| crystal | method | remark | electron barrier [eV] |
|---|---|---|---|
| Cmc21 MoP2(010) on F-43m BAs(110) | ML-r2SCAN+rVV10 with HSE06 band edges | this method failed a lab check | 1.3 |
| film of Ag(110) on As₂O₅(101) | ML-r2SCAN+rVV10 with HSE06 band edges | this method failed a lab check | 0.5 |
| film of NbTe₂(101̄) on Sr₄As₂O(101), coincidence cell 2 | ML-r2SCAN+rVV10 with HSE06 band edges | this method failed a lab check | 1.3 |
| film of LaSn₃(110) on SrIn₂P₂(0001), coincidence cell 2 | ML-r2SCAN+rVV10 with HSE06 band edges | this method failed a lab check | 0.8 |
| film of Ag(111) on In₄Se₃(010) | ML-r2SCAN+rVV10 with HSE06 band edges | this method failed a lab check | 0.1 |
| film of ZrSi(001) on Si₃Ge(112) [diamond structure (110)] | ML-r2SCAN+rVV10 with HSE06 band edges | this method failed a lab check | 0.4 |
| film of Ti₂Se(100) on CuFeO₂(011̄2) | ML-r2SCAN+rVV10 with HSE06 band edges | this method failed a lab check | 0.8 |
| film of HoRh(100) on Ba₃TiS₅(001) | ML-r2SCAN+rVV10 with HSE06 band edges | this method failed a lab check; 4f levels left out | 0.5 |
| film of Al(100) on CrSBr(001) | ML-r2SCAN+rVV10 with HSE06 band edges | this method failed a lab check | 0.2 |
| film of HfN(100) on NaBr(100) | ML-r2SCAN+rVV10 with HSE06 band edges | this method failed a lab check | 0.2 |
| film of HfSi(210) on BP(111)B | ML-r2SCAN+rVV10 with HSE06 band edges | this method failed a lab check | 1.2 |
| film of Ir(111) on InGaZnO₄(112̄0) | ML-r2SCAN+rVV10 with HSE06 band edges | this method failed a lab check | 0.5 |
| film of RhSi(110) on Sb₂Te₂Se(0001) | ML-r2SCAN+rVV10 with HSE06 band edges | this method failed a lab check | -0.2 |
| film of Th(100) on tetragonal HfO₂(101) | ML-r2SCAN+rVV10 with HSE06 band edges | this method failed a lab check | 1.5 |
| film of Pd(111) on CaO(100), coincidence cell 2 | ML-r2SCAN+rVV10 with HSE06 band edges | this method failed a lab check | 3.1 |
| film of AuSn(101̄0) on Li₂O(111) | ML-r2SCAN+rVV10 with HSE06 band edges | this method failed a lab check | 4.4 |
| film of Co₂Si(100) on Gd₃NbO₇(010) | ML-r2SCAN+rVV10 with HSE06 band edges | this method failed a lab check; 4f levels left out | 1.6 |
| I4/mmm TiAl3(001) on P-3m1 CaMg2Bi2(0001) | ML-r2SCAN+rVV10 with HSE06 band edges | this method failed a lab check | 0.4 |
| film of Re(101̄0) on ZnSiAs₂(110) | ML-r2SCAN+rVV10 with HSE06 band edges | this method failed a lab check | 0.9 |
| film of TbZn(111) on CaGe₂O₅(101̄) | ML-r2SCAN+rVV10 with HSE06 band edges | this method failed a lab check; 4f levels left out | 0.7 |
| film of K(110) on Sr₃Ti₂O₇(001) | ML-r2SCAN+rVV10 with HSE06 band edges | this method failed a lab check | 0.3 |
| film of ZrN(100) on trigonal Si₃N₄(101̄0) | ML-r2SCAN+rVV10 with HSE06 band edges | this method failed a lab check | 3.5 |
| film of Ta₆S(101̄) on SrTa₂O₆(100) | ML-r2SCAN+rVV10 with HSE06 band edges | this method failed a lab check | 0.2 |
| I4/mmm TiAl3(112) on P-3m1 HfS2(0001) | ML-r2SCAN+rVV10 with HSE06 band edges | this method failed a lab check | 0.2 |
| P6/mmm LaGa2(0001) on P-4m2 Si3Ge(112) [diamond structure (110)] | ML-r2SCAN+rVV10 with HSE06 band edges | this method failed a lab check | 0.4 |
| film of Al(111) on SrO(100) | ML-r2SCAN+rVV10 with HSE06 band edges | this method failed a lab check | 1.0 |
| film of MoP₂(010) on CaI₂(0001) | ML-r2SCAN+rVV10 with HSE06 band edges | this method failed a lab check | 2.3 |
| film of Y₃Ge₄(001) on Ag₃AsS₃(112̄0) | ML-r2SCAN+rVV10 with HSE06 band edges | this method failed a lab check | 1.0 |
| Pnma TiSi(001) on F-43m CdS(111)A | ML-r2SCAN+rVV10 with HSE06 band edges | this method failed a lab check | 0.3 |
| film of Zr₉S₂(001) on SnS₂(0001) | ML-r2SCAN+rVV10 with HSE06 band edges | this method failed a lab check | 0.6 |
| film of Al(100) on CaSiN₂(100) [I4̄2d] | ML-r2SCAN+rVV10 with HSE06 band edges | this method failed a lab check | 2.4 |
| film of Zr₅Ge₃(101̄0) on Cu₂O(110) | ML-r2SCAN+rVV10 with HSE06 band edges | this method failed a lab check | 0.6 |